crystal & space group & theory & predicted absorption onset relative to the band gap [eV] \\
\hline
Li₂SrPu₂O₇ & I4/mmm & ML-r2SCAN shifted to the HSE06 gap & 0.207 \\
CuGa5S8 & F-43m & ML-r2SCAN shifted to the HSE06 gap & 0.395 \\
AcV₃(BO₃)₄ & R3 & ML-r2SCAN+U shifted to the HSE06 gap & 0.051 \\
Li₅AgAs₂ & I-42d & ML-r2SCAN+rVV10 shifted to the HSE06 gap & 0.300 \\
Rb₂HfBr₆ & P-31m & ML-r2SCAN+rVV10 shifted to the HSE06 gap & 0.092 \\
CsRbCd₂Ag₂Se₄ & Cc & ML-r2SCAN+rVV10 shifted to the HSE06 gap & 0.173 \\
Cs2NaAcH6 & Fm-3m & ML-r2SCAN shifted to the HSE06 gap & 0.284 \\
BeSiN₂ & Pna2₁ & ML-r2SCAN shifted to the HSE06 gap & 0.891 \\
Ba₃Ra₃In₄W₂O₁₈ & P1 & ML-r2SCAN shifted to the HSE06 gap & 0.261 \\
C₇H₈Cl₂O₃ & Pnma & ML-r2SCAN+rVV10 shifted to the HSE06 gap & 0.078 \\
BaPd₂S₄ & P3 & ML-r2SCAN shifted to the HSE06 gap & 0.203 \\
MnGeSe₃ & Ama2 & ML-r2SCAN+rVV10 shifted to the HSE06 gap & 0.289 \\
PtSi₈H₁₂S₄ & P-1 & ML-r2SCAN+rVV10 shifted to the HSE06 gap & 0.176 \\
NaH₃ & Cmcm & ML-r2SCAN shifted to the HSE06 gap & 0.496 \\
Ti2GeWN6 & Cc & ML-r2SCAN shifted to the HSE06 gap & 0.404 \\
KNi4(BO3)3 & P2/c & ML-r2SCAN shifted to the HSE06 gap & 0.105 \\
Li₃Sr₂PaS₆ & C2/m & ML-r2SCAN shifted to the HSE06 gap & 0.260 \\
KBe₂RhH₈ & P-1 & ML-r2SCAN+U shifted to the HSE06 gap & 0.383 \\
Ba₃Bi₂Se₆ & R-3m & ML-r2SCAN+rVV10 shifted to the HSE06 gap & 0.506 \\
Sr₃Y₈Cd₃F₃₆ & C2/c & ML-r2SCAN shifted to the HSE06 gap & 0.353 \\
K₂Rh₃S₄ & Fmmm & ML-r2SCAN+rVV10 shifted to the HSE06 gap & 0.178 \\
KTl₂Mg₂Br₇ & I4/mmm & ML-r2SCAN shifted to the HSE06 gap & 0.149 \\
Ba₃Gd₆Y₄O₁₈ & P2₁ & ML-r2SCAN shifted to the HSE06 gap & 0.235 \\
Tl2MoI2Cl4 & Pbam & ML-r2SCAN+U+rVV10 shifted to the HSE06 gap & 0.387 \\
K₃La₈Bi₄At₃O₁₈ & P6/mmm & ML-r2SCAN+rVV10 shifted to the HSE06 gap & 0.346 \\
Ba3CaAgSb3 & P4/mmm & ML-r2SCAN+rVV10 shifted to the HSE06 gap & 0.354 \\
Hf₈NiSb₈Pd₇ & F-43m & ML-r2SCAN shifted to the HSE06 gap & 0.709 \\
MgCo2S3 & Cmcm & ML-r2SCAN shifted to the HSE06 gap & 0.199 \\
Rb₄US₄ & P4₂/nmc & ML-r2SCAN+rVV10 shifted to the HSE06 gap & 0.205 \\
C₁₂H₈BrNSe₂S₂ & P-1 & ML-r2SCAN+rVV10 shifted to the HSE06 gap & 0.070 \\
La₂NiSiO₆ & P2₁/c & ML-r2SCAN+U shifted to the HSE06 gap & 0.216 \\
SrSn(PO4)2 & C2/m & ML-r2SCAN shifted to the HSE06 gap & 0.671 \\